Estimated by a model fitted to DFT

ML-r2SCAN predicts that C migration by the vacancy mechanism in Si3N4 [P63/m] (β-phase, on N's site, paired with a vacancy of N, charge 0) has a diffusion barrier of 5.12 eV.